Estimates, from a fitted model

compound | ML-estimated stiffness coefficient C11 [GPa]
EuAgSn (P-62m) | 96
Rb3SnI7 | 15.2
In3CrO6 | 280
InAsSe4 | 33.5
dizirconium carbide | 267
Er2C2O7 | 233
Ca(LiO)2 | 195
Fe0.15Ni0.85 | 248